# Learned estimates of DFT results for materials that may not exist

Calculations on Ba2Pb2Cu2SbO8Cl in P4/mmm with ML-DFT-r2SCAN yield a binding energy per atom relative to free atoms (SOC included) of 4.3 eV/atom.